Surrogate-model predictions

We ran ML-predicted r²SCAN+rVV10 on TmTl(110) on top of Ti$_{3}$AlC(111) and found that its work per unit area to separate the interface into two free surfaces is 2.9 J m-2.